Estimates, from a fitted model

# ML-estimated bandgap [electron-volts]; ML-estimated fusion temperature [K]; ML-estimated energy of formation [eV atom⁻¹]
Rb5CrSe4: 1.52, 1060, -1.16
Tl2Ba3S4: 2.58, 1403, -1.69
Ni3Sn5S2Se9: 0.67, 943, -0.43
Al2ZnSe1.7S2.3 [Fd-3m]: 3.06, 1436, -1.19
Rb2Hg6S7: 1.60, 935, -0.52
RbZn4Bi5Se12: 1.10, 1036, -0.56
Cd2GeSe4: 1.83, 1126, -0.56
Al0.34Ga0.66As0.75Sb0.25: 1.39, 1294, -0.41